Learned estimates of DFT results (not first-principles results):

PuTe₇Pd₇I₁₀Br₇ (P1̄, triclinic) by ML-r²SCAN+rVV10 -> average electron effective mass 1.76 m₀
BaMo2O6 (C2/m) by ML-HSE06 with spin-orbit coupling where it matters, over all directions -> average electron effective mass 4.5 m₀
YBO3 (Pnma) by ML-r²SCAN+U -> average electron effective mass 1.49 m₀
Fr₃(B₁₂H₁₂)Br (R3̄m, rhombohedral) by ML-r2SCAN meta-GGA -> average electron effective mass 0.38 m₀
C18H16Au4N2O2 (P-1) by ML-r²SCAN+rVV10 -> average electron effective mass 2.04 m₀
C₁₃H₁₅N₃O₂S (P1̄, triclinic) by ML-r²SCAN, without spin-orbit coupling, over all directions -> average electron effective mass 6.8 m₀
BaPr2Ga2Fe2Se9 (Cm) by ML-r²SCAN+rVV10 -> average electron effective mass 3.7 m₀
RbLiY8Tl3Ag3O16 (P-1) by ML-r2SCAN meta-GGA -> average electron effective mass 1.01 m₀
Sr₂Ti₂C₂N₂O₇ (Pc, monoclinic) by ML-r2SCAN meta-GGA -> average electron effective mass 3.7 m₀
RbPaSb₂ (R3̄m, rhombohedral) by ML-r²SCAN+rVV10 -> average electron effective mass 9.6 m₀
Ba₂LaSbO₆ (R3̄, rhombohedral) by ML-r2SCAN meta-GGA -> average electron effective mass 0.57 m₀
MgAs₂O₆ (C2/m, monoclinic) by ML-r2SCAN meta-GGA -> average electron effective mass 0.41 m₀
Sr₂MnTiSe₅ (Cmc2₁, orthorhombic) by ML-r²SCAN+rVV10 -> average electron effective mass 1.09 m₀
Rb₃Al₄Ga₃Se₁₄S₄ (C2/c, monoclinic) by ML-r²SCAN+rVV10 -> average electron effective mass 1.59 m₀
Rb₂Ba₂SbF₁₁ (Cmcm, orthorhombic) by ML-r2SCAN meta-GGA -> average electron effective mass 1.13 m₀
TlSbP2S6 (P21) by ML-r²SCAN+rVV10 -> average electron effective mass 1.48 m₀